1. Pm-3n Nb3Te(100) on Fd-3m Ge(110), fit 2: ML-r2SCAN+rVV10 (remark: this method failed a lab check) separation work 2.88 J/m^2
2. F-43m BeS(111)B on F-43m GaAs(100), fit 2: ML-r2SCAN+rVV10 (remark: this method failed a lab check) separation work 1.60 J/m^2
3. film of α-GaF₃(0001) on columbite-type CaNb₂O₆(100): ML-r2SCAN+rVV10 (remark: this method failed a lab check) separation work 1.37 J/m^2
4. F-43m LiAlGe(110) on C2/m As2Te3(201): ML-r2SCAN+rVV10 (remark: this method failed a lab check) separation work 0.70 J/m^2
5. film of rhombohedral Ni₃Se₂(112̄0) on orthorhombic MgB₇(011): ML-r2SCAN+rVV10 (remark: this method failed a lab check) separation work 2.40 J/m^2
6. film of rhombohedral Al₄C₃(0001) on CrB-type TaB(001): ML-r2SCAN+rVV10 (remark: this method failed a lab check) separation work 2.57 J/m^2
7. film of cubic SrF₂(111) on cubic PbTe(110): ML-r2SCAN+rVV10 (remark: this method failed a lab check) separation work 0.28 J/m^2
8. film of monoclinic ZnSiO₃(100) on cubic KMnF₃(110): ML-r2SCAN+rVV10 (remark: this method failed a lab check) separation work 1.04 J/m^2
9. film of monoclinic MoO₂(010) on orthorhombic YF₃(010): ML-r2SCAN+rVV10 (remark: this method failed a lab check) separation work 0.78 J/m^2
10. Imma Zn2SnO4(101) [spinel (111)] on P4/nmm Ba2OTe(001): ML-r2SCAN+rVV10 (remark: this method failed a lab check) separation work 1.09 J/m^2
11. film of orthorhombic ScGe₂(010) on HfO₂(010) (Pbca): ML-r2SCAN+rVV10 (remark: this method failed a lab check) separation work 2.24 J/m^2
12. Pm-3m KMnF3(111) on P21/c NdS2(011): ML-r2SCAN+rVV10 (remark: this method failed a lab check) separation work 1.12 J/m^2
13. film of cubic CaS(100) on orthorhombic CaTiO₃(001): ML-r2SCAN+rVV10 (remark: this method failed a lab check) separation work 0.76 J/m^2
14. film of cubic Ca(110) on chalcopyrite CuBS₂(110): ML-r2SCAN+rVV10 (remark: this method failed a lab check) separation work 1.69 J/m^2
15. film of bct In(001) on rhombohedral InBO₃(101̄4): ML-r2SCAN+rVV10 (remark: this method failed a lab check) separation work 0.70 J/m^2
16. film of trigonal Sm₂O₂Se(011̄1) on cubic CuBr(110): ML-r2SCAN+rVV10 (remark: this method failed a lab check) separation work 0.53 J/m^2